La6MoO12 in R-3, paired Mo-on-La and La-on-Mo antisites, charge: 0 / ML-r2SCAN meta-GGA / energy cost of swapping two nearby atoms: 2.06 eV
MgNOSe3Y3 in P2, paired N-on-Se and Se-on-N antisites, charge: 0 / ML-r2SCAN meta-GGA / energy cost of swapping two nearby atoms: 2.11 eV
B2Ir2Ni3 in C2/m, paired Ir-on-B and B-on-Ir antisites, charge: 0 / ML-r2SCAN meta-GGA / energy cost of swapping two nearby atoms: 1.79 eV
H3Mn6Pd2Rh6Zn6 in Cmce, paired Rh-on-H and H-on-Rh antisites, charge: 0 / ML-r2SCAN meta-GGA / energy cost of swapping two nearby atoms: 0.57 eV
perovskite CoGdO3, paired Gd-on-Co and Co-on-Gd antisites, charge: 0 / ML-r²SCAN+U / energy cost of swapping two nearby atoms: 3.80 eV
Ga12PdPt4 in Im-3m, paired Ga-on-Pd and Pd-on-Ga antisites, charge: 0 / ML-r2SCAN meta-GGA / energy cost of swapping two nearby atoms: 1.36 eV
GaNiO4Sc in Imma, paired Ni-on-Sc and Sc-on-Ni antisites, charge: 0 / ML-r²SCAN+U / energy cost of swapping two nearby atoms: 0.03 eV
Al2N13Ni2Th2Y11 in Pm, paired Al-on-Ni and Ni-on-Al antisites, charge: 0 / ML-r2SCAN meta-GGA / energy cost of swapping two nearby atoms: 1.92 eV
AgIrMg2 in Fm-3m, paired Ir-on-Mg and Mg-on-Ir antisites, charge: 0 / ML-r2SCAN meta-GGA / energy cost of swapping two nearby atoms: 1.97 eV
Pt3Sc4Zn in P4/mmm, paired Pt-on-Zn and Zn-on-Pt antisites, charge: 0 / ML-r2SCAN meta-GGA / energy cost of swapping two nearby atoms: 0.10 eV
CuNi2Ti in R32, paired Cu-on-Ni and Ni-on-Cu antisites, charge: 0 / ML-r2SCAN meta-GGA / energy cost of swapping two nearby atoms: 0.07 eV
Co2FeGe in Fm-3m, paired Co-on-Fe and Fe-on-Co antisites, charge: 0 / ML-r2SCAN meta-GGA / energy cost of swapping two nearby atoms: 0.86 eV
HNbSeTe in R3m, paired Se-on-Nb and Nb-on-Se antisites, charge: 0 / ML-r²SCAN+rVV10 / energy cost of swapping two nearby atoms: 7.72 eV
C10H14Cl4MnN4 in C2/c, paired Cl-on-N and N-on-Cl antisites, charge: 0 / ML-r²SCAN+rVV10 / energy cost of swapping two nearby atoms: 4.63 eV
Fe3Sr2Ta5 in Ibam, paired Ta-on-Fe and Fe-on-Ta antisites, charge: 0 / ML-r2SCAN meta-GGA / energy cost of swapping two nearby atoms: 0.77 eV
Ga5Pt in I4/mcm, paired Pt-on-Ga and Ga-on-Pt antisites, charge: 0 / ML-r2SCAN meta-GGA / energy cost of swapping two nearby atoms: 1.09 eV
GeIn2La2 in Cmcm, paired Ge-on-La and La-on-Ge antisites, charge: 0 / ML-r2SCAN meta-GGA / energy cost of swapping two nearby atoms: 3.65 eV
GaTiAsO6 in Pnc2, As and Ga on each other's sites, charge: 0 / ML-r2SCAN meta-GGA / energy cost of swapping two nearby atoms: 0.84 eV
FeSi (iron monosilicide) in P213, paired Fe-on-Si and Si-on-Fe antisites, charge: 0 / ML-r2SCAN meta-GGA / energy cost of swapping two nearby atoms: 2.65 eV
Bi4Nb5 in I4/m, paired Nb-on-Bi and Bi-on-Nb antisites, charge: 0 / ML-r2SCAN meta-GGA / energy cost of swapping two nearby atoms: 2.67 eV
B3GeMn4 in P21/m, paired Ge-on-B and B-on-Ge antisites, charge: 0 / ML-r2SCAN meta-GGA / energy cost of swapping two nearby atoms: 2.51 eV
delta-strontium metasilicate, paired Sr-on-Si and Si-on-Sr antisites, charge: 0 / ML-r2SCAN meta-GGA / energy cost of swapping two nearby atoms: 5.66 eV
low-temperature Al11Mn4, paired Al-on-Mn and Mn-on-Al antisites, charge: 0 / ML-r2SCAN meta-GGA / energy cost of swapping two nearby atoms: 1.07 eV
ScCaAl in Imma, Al and Ca on each other's sites, charge: 0 / ML-r2SCAN meta-GGA / energy cost of swapping two nearby atoms: 1.69 eV
C9H16O5S in P21, paired H-on-C and C-on-H antisites, charge: 0 / ML-r2SCAN meta-GGA / energy cost of swapping two nearby atoms: 0.48 eV
CuLi2S4V in P-42m, paired Cu-on-V and V-on-Cu antisites, charge: 0 / ML-r2SCAN meta-GGA / energy cost of swapping two nearby atoms: 2.56 eV
C2Mo2O21Ta2Zn6 in C2/c, paired Ta-on-Mo and Mo-on-Ta antisites, charge: 0 / ML-r²SCAN+rVV10 / energy cost of swapping two nearby atoms: 1.42 eV
Ba2AgAs in Fm-3m, Ba and Ag on each other's sites, charge: 0 / ML-r2SCAN meta-GGA / energy cost of swapping two nearby atoms: 2.15 eV
BaIn2O4 in Pnma, paired In-on-Ba and Ba-on-In antisites, charge: 0 / ML-r2SCAN meta-GGA / energy cost of swapping two nearby atoms: 2.42 eV
GaK3Sb2 in Ibam, paired K-on-Ga and Ga-on-K antisites, charge: 0 / ML-r2SCAN meta-GGA / energy cost of swapping two nearby atoms: 1.95 eV
tetragonal terbium pyrogermanate, paired Tb-on-Ge and Ge-on-Tb antisites, charge: 0 / ML-r2SCAN meta-GGA / energy cost of swapping two nearby atoms: 3.88 eV